Crystal; Symmetry; Case; Functional; Close anti-site pair energy [eV]
GaP2; Pnma, no. 62; paired Ga-on-P and P-on-Ga antisites, charge: 0; ML-r2SCAN; 1.80
Fe3GaZr2HfSi2; Pmm2, no. 25; paired Fe-on-Ga and Ga-on-Fe antisites, charge: 0; ML-r2SCAN; 0.90
Zn2BaO3; Immm, no. 71; paired Zn-on-Ba and Ba-on-Zn antisites, charge: 0; ML-r2SCAN; 3.99
IrIn8Bi2; P-1; In and Ir on each other's sites, charge: 0; ML-r2SCAN; 1.56
RuY2O5; P42/m, no. 84; paired O-on-Ru and Ru-on-O antisites, charge: 0; ML-r2SCAN; 6.96
Ga3Pd; Im-3, no. 204; paired Ga-on-Pd and Pd-on-Ga antisites, charge: 0; ML-r2SCAN; 1.33
ULi5O5; P63/mcm, no. 193; paired Li-on-U and U-on-Li antisites, charge: 0; ML-r2SCAN+U; 3.22
ZrPtAl5; P4/mmm; Pt and Al on each other's sites, charge: 0; ML-r2SCAN; 1.59
Ta2MgN4; Fd-3m, no. 227; paired Ta-on-Mg and Mg-on-Ta antisites, charge: 0; ML-r2SCAN; 1.41
SnHfSrS5; C2/c, no. 15; paired S-on-Sn and Sn-on-S antisites, charge: 0; ML-r2SCAN+rVV10; 3.79
PtY2Sb; Amm2, no. 38; paired Pt-on-Sb and Sb-on-Pt antisites, charge: 0; ML-r2SCAN; 1.61
Ta3NaO8; C2/c, no. 15; paired Na-on-Ta and Ta-on-Na antisites, charge: 0; ML-r2SCAN; 3.28
Ni13Cu13Dy2C2; C222, no. 21; paired Cu-on-C and C-on-Cu antisites, charge: 0; ML-r2SCAN; 0.72
BeRh2Si; Fm-3m, no. 225; paired Be-on-Rh and Rh-on-Be antisites, charge: 0; ML-r2SCAN; 2.68
C10H6BrNO2; P-1, no. 2; paired Br-on-C and C-on-Br antisites, charge: 0; ML-r2SCAN; 3.19
CdS; R3m; S and Cd on each other's sites, charge: 0; ML-r2SCAN; 5.77